{"compound": "RaSrHfSn5S6O30", "space_group": "P-1", "method": "ML-r2SCAN", "electron band mass [m_0]": 2.8}
{"compound": "SrZn2O(TeO3)2", "space_group": "Pmc21", "method": "ML-r2SCAN", "electron band mass [m_0]": 1.4}
{"compound": "Rb3MgBe2Hg3Cl15", "space_group": "C2/c", "method": "ML-r2SCAN+rVV10", "electron band mass [m_0]": 0.7}
{"compound": "C5H3N3OS", "space_group": "C2/c", "method": "ML-r2SCAN+rVV10", "electron band mass [m_0]": 4}
{"compound": "KAg2TaSe4", "space_group": "Ama2", "method": "ML-r2SCAN+rVV10", "electron band mass [m_0]": 1.7}
{"compound": "C8H24Br2N2O", "space_group": "C2/c", "method": "ML-r2SCAN+rVV10", "electron band mass [m_0]": 1.0}
{"compound": "K6EuBr8", "space_group": "Fm-3m", "method": "ML-r2SCAN+rVV10", "electron band mass [m_0]": 0.4}
{"compound": "Mn3Co2Ag4F26", "space_group": "P-1", "method": "ML-r2SCAN+U", "electron band mass [m_0]": 3}
{"compound": "LiSm2YTe5", "space_group": "Amm2", "method": "ML-r2SCAN+rVV10", "electron band mass [m_0]": 0.4}
{"compound": "RaAc2PdO5", "space_group": "P4/mbm", "method": "ML-r2SCAN", "electron band mass [m_0]": 5}
{"compound": "PbPa(BO3)2", "space_group": "Cm", "method": "ML-r2SCAN", "electron band mass [m_0]": 2.7}
{"compound": "KRaRhWO6", "space_group": "F-43m", "method": "ML-r2SCAN", "electron band mass [m_0]": 0.8}
{"compound": "Cs2Pb2BrCl5", "space_group": "Amm2", "method": "ML-r2SCAN+rVV10", "electron band mass [m_0]": 0.4}
{"compound": "NaLi2Cr3Pt3O12", "space_group": "P4122", "method": "ML-r2SCAN+U", "electron band mass [m_0]": 2.7}
{"compound": "gallium trichloride (GaCl3)", "space_group": "P21/c", "method": "ML-r2SCAN+rVV10", "electron band mass [m_0]": 0.7}
{"compound": "CaSnTe3", "space_group": "R-3", "method": "ML-r2SCAN+rVV10", "electron band mass [m_0]": 0.5}